Neural-network predictions for real and hypothetical materials

ML-DFT-r2SCAN run on Ba4Zn5Co5Pd5Au5 in Pmmm, no. 47 finished: reflectance (650 nm) = 56.3 %
ML-DFT-r2SCAN run on GaCoPdAl in P-43m, no. 215 finished: reflectance (650 nm) = 46.5 %
ML-DFT-r2SCAN run on Sr2MgZn7 in P-4m2 finished: reflectance (650 nm) = 75.9 %
ML-DFT-r2SCAN run on Sb5Se5S2 in P4/m, no. 83 finished: reflectance (650 nm) = 49.7 %
ML-DFT-r2SCAN run on LaPt2Ir3 in P6/mmm, no. 191 finished: reflectance (650 nm) = 67.4 %
ML-DFT-r2SCAN run on TmCo3B2 in P6/mmm, no. 191 finished: reflectance (650 nm) = 56.3 %
ML-DFT-r2SCAN run on Hf4Ta2Fe9Co3Sn6 in P2/m, no. 10 finished: reflectance (650 nm) = 50.8 %
ML-DFT-r2SCAN run on Sc3Ag8C3 in I4/mmm finished: reflectance (650 nm) = 55.9 %
ML-DFT-r2SCAN run on BiPtTiO6 in P312 finished: reflectance (650 nm) = 20.5 %
ML-DFT-r2SCAN run on PrZnN in P63/mmc, no. 194 finished: reflectance (650 nm) = 37.0 %
ML-DFT-r2SCAN run on TiZr2Au9 in P4/mmm, no. 123 finished: reflectance (650 nm) = 51.2 %
ML-DFT-r2SCAN run on La9Y13Ag6Pd3Ru2 in P3m1 finished: reflectance (650 nm) = 58.1 %
ML-DFT-r2SCAN run on MnNi3Si8 in Pm-3m, no. 221 finished: reflectance (650 nm) = 36.5 %
ML-DFT-r2SCAN run on TiCu4Zn2In in P4/mmm, no. 123 finished: reflectance (650 nm) = 54.6 %
ML-DFT-r2SCAN run on Hf2Ir2Pd in P4/mbm, no. 127 finished: reflectance (650 nm) = 54.5 %
ML-DFT-r2SCAN run on Y6Cu5Al in Cmmm, no. 65 finished: reflectance (650 nm) = 48.2 %